# Learned estimates of DFT results for known or invented materials (not simulated directly)

Compound & Symmetry & Theory & Remark & Result \\
\hline
amorphous zinc hafnium tin oxide (Hf/(Zn+Hf+Sn) = 0.26, Sn/(Zn+Hf+Sn) = 0.12) & - & ML-r2SCAN & a learned potential made the glass & static dielectric constant 16 \\
tetragonal Pt6CrV & P4/mmm, #123 & ML-r2SCAN & - & formation energy -0.4 eV/atom \\
triclinic Ca2AgCs2Br7 & P1, #1 & ML-r2SCAN+rVV10 & - & hole mass 5 m_e \\
monoclinic V2Y2O7 & C2/m, #12 & ML-r2SCAN+U & - & shear modulus 41 GPa \\